Surrogate-model predictions

cubic gallium arsenide, Mn substitutional on Ga next to Li at an interstitial site (Mn_Ga–Liᵢ) / ML-estimated HSE06 / Eb (> 0 is attractive) for (Mn_Ga–Liᵢ)[1+] formed from Mn_Ga[0] + Liᵢ[1+]: 0.18 eV
quartz (silica) (space group P3₂21), Fe substitutional on Si next to Cu at an interstitial site (Fe_Si–Cuᵢ) / ML-HSE06 / Eb (> 0 is attractive) for (Fe_Si–Cuᵢ)[1+] formed from Fe_Si[0] + Cuᵢ[1+]: 1.99 eV
HfZrO₄ (HZO) (space group Pc), Fe substitutional on Hf next to a N substitutional on O (Fe_Hf–N_O), ordered mixed crystal / ML-predicted HSE06 / Eb (> 0 is attractive) for EF = Ev + Eg/2: -0.07 eV
wurtzite GaN (space group P63mc), Ca on Ga's site next to Na on Ga's site / ML-predicted HSE06 / Eb (> 0 is attractive) for (Ca_Ga–Na_Ga)[1+] formed from Ca_Ga[0] + Na_Ga[1+]: 1.01 eV
beta-Ga2O3 (space group C2/m), interstitial K next to interstitial O / estimated HSE06 / Eb (> 0 is attractive) for neutral pair from neutral constituents: 1.54 eV
wurtzite aluminum nitride, Nb substitutional on Al next to H at an interstitial site (Nb_Al–Hᵢ) / surrogate HSE06 / Eb (> 0 is attractive) for neutral pair from neutral constituents: 3.01 eV
hexagonal boron nitride, C substitutional on N next to a Lu substitutional on B (C_N–Lu_B) / surrogate HSE06 / Eb (> 0 is attractive) for p-type limit, EF = Ev: 1.74 eV
beta-silicon carbide, C on the Si site next to a vanadium substitutional on Si / ML-estimated HSE06 / Eb (> 0 is attractive) for neutral pair from neutral constituents: 0.19 eV